Surrogate-model predictions for possibly hypothetical materials.

* CaHfO8P2(1 0 1) surface in C2/m, from the bulk band edges: ML-HSE06 ionization potential (IP) 8.8 eV